ML-r2SCAN gives La6SeO2N2 (C2/m) a ħω_p of 2.70 eV.

ML-r2SCAN gives V on InGaP2(110) an interface energy of -0.37 J/m^2.

ML-r2SCAN gives the (211) surface of NaBiF4 (P4/mmm) an E_vac − E_VBM of 7.48 eV.

ML-HSE06 gives Sr3Y(BO3)3 (#148) an electronic part of the relative permittivity (εel) of 2.90.

ML-r2SCAN+rVV10, quasi-harmonic to first order predicts that AgScS2 (#164) has an average linear CTE at 300 K (r2SCAN) of 17.4 ×10⁻⁶ K⁻¹.

ML-r2SCAN gives SrIn2Al2O7 (#155) a conduction-band effective mass of 0.42 m_0.

ML-r2SCAN+rVV10 predicts that RbAuPaTe3 (#63) has a mh of 11.7 m_0.

ML-r2SCAN with HSE06 band edges predicts that a carbon dopant on a sulfur site in Ag2ZnHfS4 (#82) (remark: further charges may be stable) has a trap level Et − Ev (0/-) of 1.22 eV.

ML-HSE06 + spin-orbit coupling gives the junction between ZnxCd1−xSe (x = 0.5) and MgS1−xSex (x = 0.75) (substrate: GaAs(110)) (remark: this method failed a lab check) a band offset VBM(Zn0.5Cd0.5Se) − VBM(MgS0.25Se0.75) of 1.00 eV.

ML-r2SCAN+rVV10 gives C12H17I3Se2Pd (P-1) a conduction-band effective mass of 2.9 m_0.

ML-r2SCAN predicts that Mg4B6O12S (#217) has a mh of 7.6 m_0.

ML-r2SCAN+rVV10 gives the barium(110)/SnO2-terminated cubic perovskite-structured barium stannate (001) interface (remark: this method failed a lab check) an interface separation energy of 2.62 J/m^2.

ML-r2SCAN gives Cs2KAs (F-43m) an ε∞ (r2SCAN) of 6.76.

ML-r2SCAN+U predicts that Ba4Co3Si4O16 (#15) has a conduction-band effective mass of 24.7 m_0.

an ML model of a dielectric-dependent hybrid + spin-orbit coupling gives the junction between Ba0.5Sr0.5Hf0.5Ti0.5O3 and strontium stannate (substrate: La0.5Y0.5ScO3(001)) (remark: this method failed a lab check) a band offset VBM(Ba0.5Sr0.5Hf0.5Ti0.5O3) − VBM(SrSnO3) of 0.54 eV.

ML-r2SCAN+rVV10 gives amorphous 63.2SiO2-29In2O3-7.7SnO2 (mol%) (remark: a learned potential made the glass) a density ρ of 4.55 g/cm^3.